# Surrogate-model predictions (not simulated directly)

Q: What does ML-r2SCAN with HSE06 band edges give for V_Sn in Ca4S10Sn3 [I4/mmm] (in the growth that favours it most) (remark: further charges may be stable)?
A: The formation energy with Fermi level in mid gap is 1.86 eV.

Task: estimate the ML model of the study of a defect (r2SCAN, against HSE06's band edges) result for Pb_Bi in Bi2O6S [C2/c] (remark: further charges may be stable).
Answer: defect's formation energy in mid-gap, under the growth that favours it 0.00 eV

Task: estimate the ML-r2SCAN with HSE06 band edges result for Na_Li in BeLiN [P21/c] (in the growth that favours it most) (remark: further charges may be stable).
Answer: formation energy with Fermi level in mid gap 0.67 eV

Task: estimate the ML-r2SCAN+rVV10 with HSE06 band edges result for H_i in Cd8Se7Te [R-3m] (in the growth that favours it most) (remark: further charges may be stable).
Answer: formation energy with Fermi level in mid gap 1.10 eV

Task: estimate the ML-r2SCAN with HSE06 band edges result for Mn on Th's site in Rb4ThMo4O16 [C2/c] (in the growth that favours it most) (remark: further charges may be stable).
Answer: formation energy with Fermi level in mid gap 1.43 eV

Q: What does ML-r2SCAN with HSE06 band edges give for F_O in strontium oxide (SrO) [Fm-3m] (in the growth that favours it most) (remark: further charges may be stable)?
A: The formation energy with Fermi level in mid gap is -1.25 eV.

Q: What does ML-r2SCAN with HSE06 band edges give for Fe_i in Bi3FeO6 [R-3] (in the growth that favours it most) (remark: further charges may be stable)?
A: The formation energy with Fermi level in mid gap is 1.76 eV.

Q: What does an ML model of the study of a defect (r2SCAN+rVV10, against HSE06's band edges) give for H_i in As4Be2GeSi [Pc] (remark: further charges may be stable)?
A: The defect's formation energy in mid-gap, under the growth that favours it is 2.06 eV.

Q: What does ML-r2SCAN with HSE06 band edges give for Ga_In in luzonite-type Ga3InN4 (in the growth that favours it most) (remark: further charges may be stable)?
A: The formation energy with Fermi level in mid gap is -0.21 eV.

Q: What does ML-r2SCAN with HSE06 band edges give for P on S's site in MgBeS2 [I-42d] (in the growth that favours it most) (remark: further charges may be stable)?
A: The formation energy with Fermi level in mid gap is 1.40 eV.

Task: estimate the ML model of the study of a defect (r2SCAN+rVV10, against HSE06's band edges) result for Ta on W's site in WS2 [P63/mmc] (remark: further charges may be stable).
Answer: defect's formation energy in mid-gap, under the growth that favours it -0.60 eV

Q: What does an ML model of the study of a defect (r2SCAN+rVV10, against HSE06's band edges, with one trapped carrier's self-interaction removed) give for F_S in Ba2Cd3S4Te [I-4m2] (remark: further charges may be stable)?
A: The defect's formation energy in mid-gap, under the growth that favours it is 1.18 eV.